Estimated by a model fitted to DFT

Within surrogate r2SCAN+rVV10, rhombohedral RbLaS2 (0001) covered by orthorhombic YSi (001) (remark: this method failed a lab check: work of separation) is found to have a work of separation (WoS) of 0.2 J/m^2.